KAgAcNbO5 [P4/nmm]
functional: ML-DFT (r2SCAN)
highest longitudinal phonon frequency at gamma: 860 cm-1